Task: estimate the ML-DFT (r2SCAN) result for orthorhombic Ca18NiRh2N6 (space group Amm2).
Answer: spin polarization ratio at the Fermi level 12 %

Q: What does ML-r2SCAN+rVV10 with HSE06 band edges give for cubic Laves phase PrPt2 (100) on orthorhombic GeS (100) (remark: this method failed a lab check; 4f levels left out)?
A: The Schottky barrier Φ_p is 1.0 eV.

Q: What does ML-DFT (r2SCAN) give for Ag2SrBa2F8 (space group R-3m)?
A: The bulk modulus is 60 GPa.

Q: What does ML-r2SCAN+U and HSE06 give for Li5Ga2Ir5S12 (space group F-43m)?
A: The energy harvesting figure of merit in the optimum orientation is 0.2 GPa.

Task: estimate the ML-DFT (r2SCAN) result for monoclinic Ba2Mg(BO3)2 (space group C2/m).
Answer: gravimetric heat capacity at constant volume (298 K) 0.46 J/g·K

Q: What does ML-r2SCAN+rVV10 with HSE06 band edges give for orthorhombic Mg2SiO4 (101)/trigonal CaCd2Sb2 (0001)?
A: The conduction band offset of the film with respect to the substrate is 2.6 eV.

Q: What does ML-DFT (r2SCAN) give for monoclinic La4Tb2Ag (space group Cc)?
A: The product of electrical resistivity ρ and carrier mean free path λ is 37 ×10⁻¹⁶ Ω m².

Q: What does ML-DFT (r2SCAN) give for orthorhombic HfFe6Ti6 (space group Immm)?
A: The longitudinal wave velocity is 5.9 km s⁻¹.

Q: What does ML-DFT (r2SCAN) give for NbPt2 (space group P63/mmc)?
A: The interband ε_2 averaged over 800–2500 nm is 38.

Task: estimate the ML-DFT (r2SCAN) result for La5Ca5Zn2 (space group C2/m).
Answer: imaginary dielectric function ε_2 (interband only) at 0.5 eV 80

Q: What does ML-r2SCAN shifted to the HSE06 gap give for monoclinic Zn3La2(CO3)5F2 (space group C2/m)?
A: The Abbe value is 63.

Q: What does ML-DFT (r2SCAN) give for Sr3V3Ga (space group I4mm)?
A: The max. plasma freq. is 2.2 eV.

Task: estimate the ML-r2SCAN, against HSE06's band edges result for an interstitial Pt atom in monoclinic Y2Si2O7 (space group C2/m).
Answer: trap depth of the deepest defect level, relative to the nearest band edge 2.8 eV

Q: What does ML-DFT (r2SCAN) give for tetragonal Si2MgRh3Sb4 (space group P-4m2)?
A: The atomization energy per atom with SOC is 4.1 eV/atom.

Q: What does ML-DFT (r2SCAN) give for La2Pt3Mn (space group Fmmm)?
A: The atomization energy per atom with SOC is 5.5 eV/atom.

Task: estimate the ML-DFT (r2SCAN) result for orthorhombic BaRh2GeAs (space group Pmn21).
Answer: imaginary part of the dielectric function at 633 nm 15

Q: What does ML-DFT (r2SCAN) give for tetragonal Sr3Y3H5F10 (space group P42/nmc)?
A: The energy separation to the next conduction band is 0.1 eV.

Task: estimate the ML-DFT (r2SCAN) result for hexagonal Zr6Bi2As (space group P-62m).
Answer: optical dielectric constant (real part, 633 nm) -4

Task: estimate the ML-r2SCAN+rVV10 with HSE06 band edges result for Tb incorporated on the Mg sublattice in orthorhombic Ba2MgBiSb (space group Cmc21) (at the defect's most favorable μ limit) (remark: further charges may be stable).
Answer: E_form at the VBM (q = +1) 0.2 eV

Q: What does ML-r2SCAN+U shifted to the HSE06 gap give for tetragonal PbMnCl4 (space group I41/amd)?
A: The refractive index n (λ → ∞) is 1.9.

Task: estimate the ML-DFT (r2SCAN) result for monoclinic Hg2(CN2)Cl2 (space group P21/c).
Answer: predicted direct gap E_g,dir with spin-orbit coupling included 2.4 eV

Task: estimate the ML-r2SCAN+rVV10 shifted to the HSE06 gap result for monoclinic C3H10HgO3N (space group P21/c).
Answer: energy at which direct absorption first reaches 10 per micrometre 5.6 eV

Task: estimate the ML-hybrid DFT (HSE06) result for trigonal Na2MgO2 (space group P-3m1).
Answer: predicted minimum direct band gap 4.3 eV

Task: estimate the ML-DFT (r2SCAN) result for trigonal MgRh3Al2 (space group P-3m1) (remark: probably metallic, and in good metals electrons carry most of the heat).
Answer: amorphous limit of the lattice thermal conductivity 1.4 W/m·K